Surrogate-model predictions

monoclinic HfO2, complex of As on the Hf site and N substituting for O | surrogate HSE06 (remark: shallow levels aren't counted) | +4/0 charge-state transition energy above the VBM 1.57 eV
wurtzite AlN, nearest-neighbor pair of a Ca_Al substitution and an As_N substitution | ML-predicted HSE06 | binding energy of the neutral pair 1.04 eV
β-Ga2O3 [C2/m], C on the O sublattice immediately neighbouring the Cr interstitial | ML-predicted HSE06 | binding energy of the pair in charge state +1 1.06 eV
4H-SiC [P63mc], palladium in place of one carbon atom paired with silicon substituting for carbon | estimated HSE06 (remark: shallow levels aren't counted) | 0/-1 level below the conduction band minimum 1.02 eV
α-quartz SiO2, Na on Si's site next to interstitial O | ML-predicted HSE06 (remark: shallow levels aren't counted) | ε(0/-1) above the valence band maximum 2.2 eV
Si, Ti_Si-V_Si pair with charge -1, diamond-cubic | surrogate r2SCAN | migration barrier 1.92 eV
rutile SnO2, extra Mn atom between lattice sites and the Cu interstitial on neighbouring sites | ML-predicted HSE06 | reaction energy gain for Cu_i(+1) + Mn_i(0) → Cu_i–Mn_i(+1) 0.61 eV
ZnTe, interstitial W atom, q = 0, zinc-blende | estimated HSE06 | hopping barrier for long-range diffusion 0.92 eV